Estimated by a model fitted to DFT

When a nickel–zirconium defect pair (Ni_i–Zr_Hf) in m-HfO2 is calculated with ML-HSE (remark: shallow levels aren't counted), the transition level below conduction band (+2/+1) is 3.45 eV. When La on Hf's site next to interstitial K in HfSiO4 (space group I41/amd) is calculated with ML-HSE (remark: shallow levels aren't counted), the transition level below conduction band (+2/+1) is 7.22 eV. When a tantalum–carbon defect pair (Ta_Ga–C_Ga) in α-GaN is calculated with surrogate HSE (remark: shallow levels aren't counted), the transition level below conduction band (+1/0) is 0.19 eV. We ran ML-HSE on a sulfur–beryllium defect pair (S_N–Be_Si) in β-Si3N4 (remark: shallow levels aren't counted) and found that its transition level below conduction band (0/-1) is 4.93 eV. We ran surrogate HSE on a magnesium–barium defect pair (Mg_In–Ba_In) in InGaZnO4 (space group P2/m) (atomically ordered alloy) (remark: shallow levels aren't counted) and found that its transition level below conduction band (0/-1) is 2.11 eV. When In on C's site next to interstitial Cu in C (space group Fd-3m) is calculated with ML-estimated HSE (remark: shallow levels aren't counted), the transition level below conduction band (+1/0) is 4.6 eV. We ran estimated HSE on a titanium–phosphorus defect pair (Ti_Al–P_Al) in w-AlN (remark: shallow levels aren't counted) and found that its transition level below conduction band (-2/-3) is 0.08 eV. When Nb on Zr's site next to S on O's site in monoclinic ZrO2 (space group P21/c) is calculated with ML-predicted HSE (remark: shallow levels aren't counted), the transition level below conduction band (-1/-2) is 0.04 eV. When Cd on Sn's site next to Ta on Sn's site in rutile SnO2 (space group P42/mnm) is calculated with ML-predicted HSE (remark: shallow levels aren't counted), the transition level below conduction band (0/-1) is 1.99 eV. We ran estimated HSE on an iron–chlorine defect pair (Fe_i–Cl_i) in bixbyite In2O3 (space group Ia-3) (remark: shallow levels aren't counted) and found that its transition level below conduction band (+3/+2) is 1.05 eV. When a scandium–gallium defect pair (Sc_Al–Ga_Al) in theta-Al2O3 is calculated with ML-estimated HSE (remark: shallow levels aren't counted), the transition level below conduction band (+1/0) is 6.55 eV. When a tin–chlorine defect pair (Sn_B–Cl_N) in BN (space group F-43m) is calculated with surrogate HSE (remark: shallow levels aren't counted), the transition level below conduction band (0/-1) is 0.36 eV. We ran ML-HSE on a calcium–carbon defect pair (Ca_Si–C_O) in alpha-quartz SiO2 (space group P3_221) (remark: shallow levels aren't counted) and found that its transition level below conduction band (0/-1) is 3.18 eV. When a sulfur–iodine defect pair (S_O–I_O) in wurtzite ZnO (space group P6_3mc) is calculated with ML-predicted HSE (remark: shallow levels aren't counted), the transition level below conduction band (+2/+1) is 2.23 eV. When a tellurium–carbon defect pair (Te_Ge–C_Ge) in diamond-cubic Ge (space group Fd-3m) is calculated with ML-predicted HSE (remark: shallow levels aren't counted), the transition level below conduction band (+1/0) is 0.25 eV. When a chlorine–cadmium defect pair (Cl_i–Cd_Ga) in monoclinic Ga2O3 is calculated with ML-estimated HSE (remark: shallow levels aren't counted), the transition level below conduction band (+2/+1) is 3.84 eV. We ran ML-estimated HSE on Si on Sn's site next to a vacancy of O in alpha-SnO (space group P4/nmm) (remark: shallow levels aren't counted) and found that its transition level below conduction band (+2/0) is 0.23 eV. We ran surrogate HSE on an indium–beryllium defect pair (In_Si–Be_Ge) in zinc blende SiGe (atomically ordered alloy) (remark: shallow levels aren't counted) and found that its transition level below conduction band (-1/-2) is 0.84 eV.